Estimated by a model fitted to DFT

Compound; Symmetry; Case; Theory; Remark; Result
alpha-quartz SiO2; P3221; Ga on Si's site next to interstitial vanadium (V, which isn't a vacancy); surrogate HSE06; -; binding energy E_b (> 0 is attractive) for (Ga_{Si}–vanadium_{i})²⁻ formed from Ga_{Si}⁻ + vanadium_{i}⁻ -0.24 eV
wurtzite beryllia; P63mc; copper–lithium complex (Cu_{i}–Li_{Be}); ML-estimated HSE06; shallow levels aren't counted; charge-state transition level (2+/+) referenced to the VBM 0.71 eV
wurtzite GaN; P63mc; Cu on Ga's site next to interstitial K; ML-estimated HSE06; -; binding energy E_b (> 0 is attractive) for (Cu_{Ga}–K_{i})⁰ formed from Cu_{Ga}⁻ + K_{i}⁺ 0.89 eV
zircon-type hafnium orthosilicate; -; hydrogen–sodium complex (H_{i}–Na_{Si}); surrogate HSE06; -; binding energy E_b (> 0 is attractive) for (Na_{Si}–H_{i})⁻ formed from Na_{Si}²⁻ + H_{i}⁺ 2.01 eV
monoclinic HfO2; P21/c; Na on Hf's site next to interstitial H; ML-estimated HSE06; -; binding energy E_b (> 0 is attractive) for (Na_{Hf}–H_{i})²⁻ formed from Na_{Hf}³⁻ + H_{i}⁺ 1.38 eV
theta-aluminum oxide; -; potassium–gallium complex (K_{Al}–Ga_{O}); ML-predicted HSE06; -; binding energy E_b (> 0 is attractive) for (Ga_{O}–K_{Al})²⁻ formed from Ga_{O}⁰ + K_{Al}²⁻ 1 eV
wurtzite ZnO; P63mc; interstitial Cr next to interstitial Li; ML-HSE06; -; binding energy E_b (> 0 is attractive) for (Cr_{i}–Li_{i})³⁺ formed from Cr_{i}²⁺ + Li_{i}⁺ -0.76 eV
c-indium(III) oxide; -; chlorine–gallium complex (Cl_{i}–Ga_{In}); ML-HSE06; -; binding energy E_b (> 0 is attractive) for neutral pair from neutral constituents 0.38 eV